{"compound": "Ti4P3 on top of Si(111)", "method": "ML-r2SCAN with HSE06 band edges", "remark": "this method failed a lab check", "φBn [eV]": 0.34}
{"compound": "LaTe on top of GaN(0001)", "method": "ML-r2SCAN with HSE06 band edges", "remark": "this method failed a lab check", "φBn [eV]": 0.13}
{"compound": "Ni4B3 on top of Si(100), with interfacial In", "method": "ML-r2SCAN with HSE06 band edges", "remark": "this method failed a lab check", "φBn [eV]": 0.53}
{"compound": "VPd2 on top of InP(110)", "method": "ML-r2SCAN with HSE06 band edges", "remark": "this method failed a lab check", "φBn [eV]": 0.37}
{"compound": "Au2Bi on N-terminated diamond(111)", "method": "ML-r2SCAN with HSE06 band edges", "remark": "this method failed a lab check", "φBn [eV]": 0.57}
{"compound": "AuZn on α-Ga2O3(0001)", "method": "ML-r2SCAN with HSE06 band edges", "remark": "this method failed a lab check", "φBn [eV]": 1.10}
{"compound": "PtGa2 on top of Ga2AsSb(001)", "method": "ML-r2SCAN with HSE06 band edges", "remark": "this method failed a lab check", "φBn [eV]": 0.23}
{"compound": "Pd2Ge on top of AlP(110)", "method": "ML-r2SCAN with HSE06 band edges", "remark": "this method failed a lab check", "φBn [eV]": 0.84}